Machine-learning estimates, not calculations

Compound  Functional  Remark  Work of separation [J/m²]
RbCl(100) covered by HgCdTe2(001) [zincblende (100)]  ML-estimated r²SCAN+rVV10  -  0.25
Nb4O5(100) covered by NiSb2(110)  ML-estimated r²SCAN+rVV10  -  2.65
Ir(001) in contact with Li3PO4(010) (lithiophosphate type)  ML-estimated r²SCAN+rVV10  this method failed a lab check: a work of adhesion's change between two substrates  1.03
CaWO4(001) covered by Ag(100)  ML-estimated r²SCAN+rVV10  this method failed a lab check: work of separation  0.53
Ir(111) in contact with VSi2(0001) (C40 type)  ML-estimated r²SCAN+rVV10  this method has passed no lab check, and failed one on pairs that react  5
Li(111) covered by Mo2N(001)  ML-estimated r²SCAN+rVV10  -  2.06
LaOCl(001) covered by Ge3N4(10-10)  ML-estimated r²SCAN+rVV10  -  0.33
F-43m BN(110) on I4/mmm Ca4As2O(103)  ML-estimated r²SCAN+rVV10  -  0.88
R-3m Sr2NBr(10-11) on Fm-3m Xe(111)  ML-estimated r²SCAN+rVV10  -  0.17
P42/mnm IrO2(100) on P21/m ZrSe3(001)  ML-estimated r²SCAN+rVV10  this method failed a lab check: work of separation  0.59
Pm-3m TiRe(100) on P4/nmm LaSF(001)  ML-estimated r²SCAN+rVV10  this method failed a lab check: work of separation  1.93
Ce(001) in contact with TiN(001) (rock salt type)  ML-estimated r²SCAN+rVV10  this method has passed no lab check, and failed one on pairs that react  2.16
Ac(111) covered by MgB2(0001)  ML-estimated r²SCAN+rVV10  -  3.69
SiGe(110) covered by CuS2(100)  ML-estimated r²SCAN+rVV10  this method failed a lab check: work of separation  1.28
InGaAs2(112) [zincblende (110)] covered by PdCoO2(01-12)  ML-estimated r²SCAN+rVV10  this method failed a lab check: work of separation  1.42
RbDyO2(10-14) covered by MgH2(100)  ML-estimated r²SCAN+rVV10  -  0.57